Estimated by a model fitted to DFT

Compound & Space group & Case & Theory & Result \\
\hline
α-Ge & - & (Te$_{\mathrm{Ge}}$–C$_{\mathrm{Ge}}$) defect complex & ML-predicted HSE & E$_{bind}$ for C$_{\mathrm{Ge}}^{0}$ + Te$_{\mathrm{Ge}}^{2+}$ + 2 e⁻ ⇌ (C$_{\mathrm{Ge}}$–Te$_{\mathrm{Ge}}$)$^{0}$ (energy released on pairing) 0.42 eV \\
quartz (SiO$_2$) & P3$_2$21 & (K$_{\mathrm{Si}}$–B$_{\mathrm{Si}}$) defect complex & surrogate HSE & E$_{bind}$ for B$_{\mathrm{Si}}^{0}$ + K$_{\mathrm{Si}}^{0}$ ⇌ (B$_{\mathrm{Si}}$–K$_{\mathrm{Si}}$)$^{0}$ (energy released on pairing) 2.71 eV \\